Estimates for ideal, clean interfaces

Within ML-r2SCAN+rVV10, Mo-terminated Mo₂B(001) with a Sc(0001) overlayer (remark: this method has passed no lab check, and failed one on pairs that react) is found to have a separation work of 4.1 J m-2. orthorhombic Sn₂S₃(001) with a bcc W(111) overlayer was studied in ML-r2SCAN+rVV10 (remark: this method failed a lab check: work of separation), where its ideal work of separation (W_sep) equals 2.9 J m-2. Ni₂B(101) with a Pb(001) overlayer was studied in ML-r2SCAN+rVV10 (remark: this method has passed no lab check, and failed one on pairs that react), where its separation work equals 2.2 J m-2. hexagonal Nb₃Se₄(10-10) with a B2 YAg(110) overlayer was studied in ML-r2SCAN+rVV10, where its ideal work of separation (W_sep) equals 2 J m-2. orthorhombic Ni₂Ge(100) with a tetragonal Hf₃Te₂(001) overlayer was studied in ML-r2SCAN+rVV10, where its ideal work of separation (W_sep) equals 1.1 J m-2. cubic TmAu(100) with an orthorhombic NiSi(011) overlayer was studied in ML-r2SCAN+rVV10, where its ideal work of separation (W_sep) equals 3.4 J m-2. Within ML-r2SCAN+rVV10, antiperovskite Na₃OCl(100) with a fcc Ac(100) overlayer (remark: this method failed a lab check: work of separation) is found to have an ideal work of separation (W_sep) of 1.2 J m-2. tetragonal Cu₂HgGeS₄(110) with a B2 TiRe(111) overlayer was studied in ML-r2SCAN+rVV10 (remark: this method failed a lab check: work of separation), where its ideal work of separation (W_sep) equals 3.5 J m-2. Within ML-r2SCAN+rVV10, tetragonal AlGaAs₂(001) [zincblende (100)] with an orthorhombic YGe₃(010) overlayer (remark: this method failed a lab check: work of separation) is found to have an ideal work of separation (W_sep) of 2.1 J m-2. Within ML-r2SCAN+rVV10, sodalite-type Ca₄Al₆O₁₃(100) with a cubic HfPdSn(100) overlayer is found to have an ideal work of separation (W_sep) of 1.3 J m-2. Within ML-r2SCAN+rVV10, TiSi₂(111) (Fddd) with a tetragonal TaAs(001) overlayer is found to have an ideal work of separation (W_sep) of 4.1 J m-2. Within ML-r2SCAN+rVV10, rhombohedral Ga₂O₃(10-11) with a hexagonal AlB₂(0001) overlayer (remark: this method failed a lab check: work of separation) is found to have an ideal work of separation (W_sep) of 2.6 J m-2. Within ML-r2SCAN+rVV10, cubic BaO(100) with a cubic CeO₂(111) overlayer is found to have an ideal work of separation (W_sep) of 0.6 J m-2. Within ML-r2SCAN+rVV10, Fm-3m PbF2(110) on R-3m CuRhO2(01-12) is found to have an ideal work of separation (W_sep) of 1 J m-2. Within ML-r2SCAN+rVV10, P-AuBr(001) with an orthorhombic V₂B₃(010) overlayer (remark: this method failed a lab check: work of separation) is found to have an ideal work of separation (W_sep) of 1.3 J m-2. Within ML-r2SCAN+rVV10, P63/mmc Dy(10-10) on Fm-3m ScS(100) is found to have an ideal work of separation (W_sep) of 1.4 J m-2. Within ML-r2SCAN+rVV10, P42/mnm MgH2(110) on R-3m NaInSe2(01-12) is found to have an ideal work of separation (W_sep) of 0.4 J m-2. tetragonal WO₃(001) with an orthorhombic MoO₃(100) overlayer was studied in ML-r2SCAN+rVV10, where its ideal work of separation (W_sep) equals 0.3 J m-2. orthorhombic SrZnO₂(101) with a cubic MgSe₂(100) overlayer was studied in ML-r2SCAN+rVV10, where its ideal work of separation (W_sep) equals 0.5 J m-2. cubic LuMg(100) with an A15 Nb₃Au(100) overlayer was studied in ML-r2SCAN+rVV10, where its ideal work of separation (W_sep) equals 3.4 J m-2. Within ML-r2SCAN+rVV10, P63/mmc Zr(10-11) on I-42d CuInSe2(101) (remark: this method failed a lab check: work of separation) is found to have an ideal work of separation (W_sep) of 2.8 J m-2. Within ML-r2SCAN+rVV10, P-421c Pd4S(100) on Pnma TaVO5(100) (remark: this method failed a lab check: work of separation) is found to have an ideal work of separation (W_sep) of 0.7 J m-2. Within ML-r2SCAN+rVV10, hexagonal YB₂(10-10) with a tetragonal CoSn₂(101) overlayer is found to have an ideal work of separation (W_sep) of 2.8 J m-2. tetragonal Ba₃In₂O₆(001) with a cubic SrMg(100) overlayer was studied in ML-r2SCAN+rVV10 (remark: this method failed a lab check: work of separation), where its ideal work of separation (W_sep) equals 1.6 J m-2.